Surrogate-model predictions for known or invented materials (not calculations)

Formula  Symmetry  Theory  Result
B$_{6}$Mg$_{4}$O$_{12}$S  P6$_{3}$mc  ML-DD-r2SCANH  excess of the smallest direct bandgap over the fundamental bandgap at the DD-r2SCANH level 0.018 eV
C$_{16}$H$_{21}$TaO  P2$_{1}$  ML-r2SCAN+rVV10  electron effective mass for density of states calculations 8.8 m₀
S$_{3}$Sr$_{2}$Zn  Pnma  ML-r2SCAN meta-GGA  theoretical density 3.89 g cm⁻³
Au$_{2}$GaIn$_{2}$SnSr  R$\bar{3}$m  ML-r2SCAN+rVV10  formation energy per atom including spin-orbit coupling -0.39 eV atom⁻¹
barium zinc pyrophosphate  P$\bar{1}$  ML-r2SCAN meta-GGA  incompressibility K 57 GPa
SrMgMnTeP6  P1  ML-r2SCAN+rVV10 shifted to the HSE06 gap  long-wavelength birefringence 0.43
Al4V3Sn4Ru4  P-43m  ML-r2SCAN meta-GGA  modulus of the electron spin polarization P(E$_{F}$) 10.0 %
C$_{5}$H$_{10}$N$_{2}$O$_{2}$  P2$_{1}$/c  ML-r2SCAN + spin-orbit coupling  spin splitting of the conduction band 0.0 meV